| Crystal | Space group | Case | Functional | Remark | Formation energy (EF = Eg/2) [eV] |
|---|---|---|---|---|---|
| AgSbS2 | C2/c | O on Sb's site, in the growth that favours it most | ML-r2SCAN with HSE06 band edges | further charges may be stable | 1.38 |